Values estimated by a neural network for materials that may not exist:

tetragonal LiScTiO₄ (P4₁22), migration of the Sc vacancy, ion charge: 2, path: the easiest by ML-r²SCAN on a learned potential's paths → migration barrier 1.54 eV
tetragonal MgCr₂MoN₆ (I4̄) by ML-r2SCAN → incompressibility 152 GPa
tetragonal Ti₃In₅ (P4/mmm), Va_Ti⁰, Ti-rich by ML-r2SCAN → E_form 0.98 eV
P-phase Cu₂MoS₄, Eu_Cu, under the most favorable growth conditions for the defect by ML-r²SCAN+rVV10 with HSE06 band edges (remark: further charges may be stable) → defect formation energy at mid-gap 2.42 eV
PbS(110)/InTaO₄(010) heterointerface by ML-r²SCAN+rVV10 with HSE06 band edges → valence band offset of the film with respect to the substrate 3.01 eV
interface of AlAs with Al₀.₆₂₅Ga₀.₃₇₅As₀.₈₁₂₅P₀.₁₈₇₅, pseudomorphic on In₀.₉₃₇₅Ga₀.₀₆₂₅P(001) by ML-HSE06 + spin-orbit coupling (remark: this method failed a lab check) → valence band offset of the first layer with respect to the second layer -0.19 eV
trigonal SrCo₂(PO₄)₂ (P3̄), Va_O⁰, O-rich by ML-r²SCAN+U → E_form 4.53 eV
orthorhombic NiMoO₄ (Cmc2₁) by ML-r2SCAN → incompressibility 83 GPa
KTlSr2S4 (P-6m2) by ML-r2SCAN → hole effective mass 1.59 m₀
RbSn2BiTe4 (P2/m) by ML-HSE06 → predicted electronic band gap 0.61 eV
hexagonal ScIrAu(101̄0) (P6₃/m) by ML-r2SCAN → E_vac − EF 4.22 eV
BaAgScSe3 (P21/m), Mg on Sc's site by ML-HSE06 (remark: further charges may be stable) → (0/1−) CTL above the VBM 0.03 eV